Surrogate-model predictions for real and hypothetical materials (not first-principles results):

We ran ML-r²SCAN+rVV10 on bilayer ZrTeSe (remark: this method failed a lab check) and found that its work of adhesion (Wad) is 0.295 J m⁻². When iron (110) deposited on yttrium disilicate (110) (thortveitite type) is calculated with ML-r²SCAN+rVV10 (remark: this method failed a lab check), the separation work is 1.27 J m⁻². When an Al0.125Ga0.875As/Hg0.1875Zn0.1875Mg0.625S heterostructure (substrate: GaAs(110)) is calculated with ML-HSE06 + spin-orbit coupling (remark: this method failed a lab check), the conduction band step from Al0.125Ga0.875As to Hg0.1875Zn0.1875Mg0.625S is -0.25 eV. When amorphous 42.4Al2O3-48.5SiO2-9.1Sc2O3 (mol%) is calculated with ML-DFT-HSE06 (remark: a learned potential made the glass), the estimated Eg (with band tails) is 5.57 eV.